# Learned estimates of DFT results for materials that may not exist

ML-DFT-HSE06 predicts that interstitial H in BiAlO3 (No. 87) (remark: further charges may be stable) has a (+/0) CTL above the VBM of 3.1 eV.

ML-r²SCAN+rVV10 with HSE06 band edges gives interstitial Li in ZnPtS2 (No. 115) (remark: further charges may be stable) a (+/0) CTL above the VBM of 1.7 eV.

ML-r²SCAN with HSE06 band edges predicts that a Nb-on-Sc antisite defect in ScTa3NbSb3O16 (No. 81) (remark: further charges may be stable) has a (+/0) CTL above the VBM of 3.1 eV.

ML-DD-RSH-CAM predicts that F substituting for O in Ca2Pt3O8 (No. 166) (remark: further charges may be stable) has a (+/0) CTL above the VBM of 1.9 eV.

ML-DFT-HSE06 predicts that Ru on Ga's site in In3GaAs4 (P-43m) (remark: further charges may be stable) has a (+/0) CTL above the VBM of 0.4 eV.

ML-DFT-HSE06 predicts that N substituting for S in As2SeS2 (No. 14) (remark: further charges may be stable) has a (+/0) CTL above the VBM of 0.2 eV.

ML-r²SCAN with HSE06 band edges predicts that Co substituting for S in Ba6Y6Mg2GeS19 (No. 14) (remark: further charges may be stable) has a (+/0) CTL above the VBM of 1.6 eV.

ML-DD-RSH-CAM gives a Mg vacancy defect in Mg2Si2As3P (No. 5) (remark: further charges may be stable) a (+/0) CTL above the VBM of 0.3 eV.